Provenance: each value below was estimated by a machine-learned model emulating the named method, and none was calculated or measured. Some random noise has been added.

According to surrogate r2SCAN, the interfacial dopant segregation energy for an interface between Sr and SiGe(001) containing the Se_Si substitutional defect (remark: an idealized interface) equals -3.77 eV.
The binding energy (separated minus paired, all defects neutral) for a defect pair in Ge with one Hf atom in an interstitial position next to an interstitial Al atom, according to surrogate HSE06, is 1.39 eV.
The surrogate r2SCAN number for the bulk-to-interface transfer energy (dopant energy at the best interface site minus that in the semiconductor) of one Al atom in place of a host Si atom sitting between the Sb film and the Si(110) surface (remark: an idealized interface) is -0.8 eV.
Next is Sr occupying one Si site and the H_N substitutional defect on neighbouring sites in β-Si3N4, where surrogate HSE06 puts the defect-pair binding energy (all species neutral, positive for attraction) at 4.2 eV.
The entry for the Ag(111)/ruthenium diboride-type OsB2(210) boundary decorated with B at 3.8 atoms per nm² (remark: not checked against measurements) records the surrogate r2SCAN work of separation after relaxation as 1.8 J/m2.
